Neural-network predictions (not calculations):

When ZnCd3TeS3 (space group P63) is calculated with ML-r2SCAN and r2SCAN+rVV10, the static dielectric constant κ is 10.
We ran ML-r2SCAN+U, with HSE06's ε∞ on rhombohedral MoInO<sub>3</sub> (space group R32) and found that its static dielectric constant κ is 13.
We ran ML-DFT (r2SCAN) on OP5 (space group P-3) and found that its static dielectric constant κ is 8.
When Mn3SrSiTe2O13 (space group No. 15) is calculated with ML-r2SCAN+U and PBEsol+U, the static dielectric constant κ is 13.
We ran ML-r2SCAN and HSE06 on trigonal AgSbF<sub>6</sub> (space group P-31c) and found that its static dielectric constant κ is 4.6.
We ran ML-DFT (r2SCAN) on monoclinic NaScS<sub>2</sub>O<sub>8</sub> (space group C2/m) and found that its static dielectric constant κ is 8.
When AgBi3Te5 (space group C2/m) is calculated with ML-r2SCAN and r2SCAN+rVV10, the static dielectric constant κ is 89.
When C4H2CuN2O2 (space group C2/c) is calculated with ML-DFT (r2SCAN), the static dielectric constant κ is 5.3.
We ran ML-DFT (r2SCAN) on monoclinic ScLiCaS<sub>3</sub> (space group P2<sub>1</sub>/m) and found that its static dielectric constant κ is 16.
When orthorhombic LuRbCl<sub>4</sub> (space group Pnna) is calculated with ML-r2SCAN+U+rVV10 and HSE06, the static dielectric constant κ is 6.0.
When AlVAsO6 (space group P42nm) is calculated with ML-r2SCAN+U and HSE06, the static dielectric constant κ is 21.
When rhombohedral ScCsSeS (space group R3m) is calculated with ML-r2SCAN and r2SCAN+rVV10, the static dielectric constant κ is 14.
When MoNi3O6 (space group Cmmm) is calculated with ML-r2SCAN+U and PBEsol+U, the static dielectric constant κ is 23.
When Ho2TiO5 (space group C2/c) is calculated with ML-r2SCAN and HSE06, the static dielectric constant κ is 20.
We ran ML-DFT (r2SCAN) on tetragonal ordered Cd<sub>0.2</sub>Zn<sub>0.8</sub>O (space group I-4m2) and found that its static dielectric constant κ is 10.
We ran ML-r2SCAN and r2SCAN+rVV10 on monoclinic Al<sub>2</sub>Cs<sub>3</sub>P<sub>3</sub> (space group P2<sub>1</sub>/m) and found that its static dielectric constant κ is 12.
When CaSc2S4 (space group Fd-3m) is calculated with ML-DFT (r2SCAN), the static dielectric constant κ is 14.
When triclinic ordered VBr<sub>0.75</sub>Cl<sub>0.25</sub>O<sub>2</sub> (space group P1) is calculated with ML-r2SCAN and r2SCAN+rVV10, the static dielectric constant κ is 14.
We ran ML-PBE0 on tetragonal ScCsS<sub>2</sub> (space group I-42d) and found that its static dielectric constant κ is 8.
When FeAl2(PO4)3 (space group P1) is calculated with ML-r2SCAN+U and HSE06, the static dielectric constant κ is 4.7.
We ran ML-DFT (r2SCAN) on monoclinic C<sub>15</sub>H<sub>13</sub>NO<sub>7</sub>S (space group P2<sub>1</sub>) and found that its static dielectric constant κ is 4.0.
When Ba7Sn9O24 (space group R3m) is calculated with ML-DFT (r2SCAN), the static dielectric constant κ is 20.
We ran ML-r2SCAN and HSE06 on monoclinic Ag<sub>2</sub>LaO<sub>4</sub> (space group C2/c) and found that its static dielectric constant κ is 14.
When tetragonal GaAgSiS<sub>4</sub> (space group I-4) is calculated with ML-r2SCAN and r2SCAN+rVV10, the static dielectric constant κ is 8.
When orthorhombic Pt<sub>2</sub>NiCaO<sub>6</sub> (space group Cmmm) is calculated with ML-r2SCAN+U, the static dielectric constant κ is 12.
When monoclinic TiLa<sub>2</sub>CaO<sub>6</sub> (space group P2<sub>1</sub>/c) is calculated with ML-DFT (r2SCAN), the static dielectric constant κ is 37.
We ran ML-r2SCAN and r2SCAN+rVV10 on BaPuBr4 (space group Pc) and found that its static dielectric constant κ is 10.
When orthorhombic Mg<sub>3</sub>CaO<sub>4</sub> (space group Imm2) is calculated with ML-DFT (r2SCAN), the static dielectric constant κ is 8.
When monoclinic CH<sub>3</sub>Cl<sub>3</sub>Se (space group P2<sub>1</sub>/c) is calculated with ML-r2SCAN and r2SCAN+rVV10, the static dielectric constant κ is 4.9.
When tetragonal Sn<sub>2</sub>BeMgP<sub>4</sub> (space group I-4) is calculated with ML-r2SCANh, the static dielectric constant κ is 11.
When tetragonal ordered Mg<sub>0.5</sub>Zn<sub>0.5</sub>O (space group I-42d) is calculated with ML-DFT (r2SCAN), the static dielectric constant κ is 7.
When tetragonal W<sub>3</sub>In<sub>6</sub>Pr<sub>2</sub>O<sub>22</sub> (space group I-42m) is calculated with ML-DFT (r2SCAN), the static dielectric constant κ is 22.